Surrogate-model predictions

P6₃/mmc MoSe₂ (0001)/P-3m1 MgBe₂N₂ (0001) by surrogate r²SCAN+rVV10 => ideal work of separation (W_sep) 0.35 J/m²
Pm-3m ThTe(110) on R-3 TiNb3O6(10-11) by surrogate r²SCAN+rVV10 (remark: this method failed a lab check: work of separation) => ideal work of separation (W_sep) 1.88 J/m²
Pm-3m TmAu (111)/Pbcn FeAl₃Si₂ (001) by surrogate r²SCAN+rVV10 => ideal work of separation (W_sep) 2.96 J/m²
C2/m Pt3Si(110) on C2/m In2Ge2O7(110) by surrogate r²SCAN+rVV10 (remark: this method failed a lab check: work of separation) => ideal work of separation (W_sep) 1.8 J/m²
Fm-3m YSe(100) on Pnma ZrGe(001) by surrogate r²SCAN+rVV10 => ideal work of separation (W_sep) 1.57 J/m²
Fm-3m Au (100)/P-3m1 Nd₂O₂Se (0001) by surrogate r²SCAN+rVV10 (remark: this method failed a lab check: work of separation) => ideal work of separation (W_sep) 1 J/m²
P-3m1 TiTe₂ (0001)/R-3m RbTmS₂ (10-14) by surrogate r²SCAN+rVV10 (remark: this method failed a lab check: work of separation) => ideal work of separation (W_sep) 0.31 J/m²
P4/mmm FePt (001)/Cmcm Hf₃AlN (001) by surrogate r²SCAN+rVV10 => ideal work of separation (W_sep) 4.22 J/m²
Cmcm LaRh (010)/Fm-3m SnTe (100) by surrogate r²SCAN+rVV10 (remark: this method failed a lab check: work of separation) => ideal work of separation (W_sep) 1.58 J/m²
Im-3m Mo(100) on I4/mmm Gd2BiO2(103) by surrogate r²SCAN+rVV10 => ideal work of separation (W_sep) 2.74 J/m²
Pnma TiSi (110)/R-3c RhF₃ (10-14) by surrogate r²SCAN+rVV10 (remark: this method failed a lab check: work of separation) => ideal work of separation (W_sep) 3.89 J/m²
Pm-3m HfIr3(111) on Fm-3m VN(100) by surrogate r²SCAN+rVV10 => ideal work of separation (W_sep) 3.01 J/m²
I-42d AgAlSe₂ (101)/P6₃/mmc YSF (0001) by surrogate r²SCAN+rVV10 => ideal work of separation (W_sep) 0.72 J/m²
Fm-3m Co₂MnSn (110)/P6₃/mmc Zr (0001) by surrogate r²SCAN+rVV10 => ideal work of separation (W_sep) 3.93 J/m²
Fm-3m Rb₂S (110)/F-43m SiGe (110) by surrogate r²SCAN+rVV10 => ideal work of separation (W_sep) 0.88 J/m²
F-43m ZnTe(111)A on R-3c Al2O3(0001) by surrogate r²SCAN+rVV10 => ideal work of separation (W_sep) 0.51 J/m²
Ta (110) on a ZnF₂ (100) substrate by surrogate r²SCAN+rVV10 (remark: this method has passed no lab check, and failed one on pairs that react) => separation work 2.32 J/m²
I4/mcm Hf2Si(001) on Fm-3m Ir(110) by surrogate r²SCAN+rVV10 => ideal work of separation (W_sep) 6.02 J/m²
Pm-3m NdB₆ (111)/P-6m2 MoP (0001) by surrogate r²SCAN+rVV10 => ideal work of separation (W_sep) 3.61 J/m²
Im-3m V (100)/P-3m1 MgI₂ (0001) by surrogate r²SCAN+rVV10 (remark: this method failed a lab check: work of separation) => ideal work of separation (W_sep) 0.39 J/m²
Fm-3m ZrN (100)/Pm-3m LaSn₃ (110) by surrogate r²SCAN+rVV10 => ideal work of separation (W_sep) 1.43 J/m²
Pm-3m HoHg (111)/P4₂/mnm GeO₂ (101) by surrogate r²SCAN+rVV10 (remark: this method failed a lab check: work of separation) => ideal work of separation (W_sep) 3.76 J/m²
Pm-3n W (110)/Fddd Sc₂Te₃ (001) by surrogate r²SCAN+rVV10 (remark: this method failed a lab check: work of separation) => ideal work of separation (W_sep) 1.94 J/m²
Fm-3m Pt (100)/Pnma Pd₃B (001) by surrogate r²SCAN+rVV10 => ideal work of separation (W_sep) 3.61 J/m²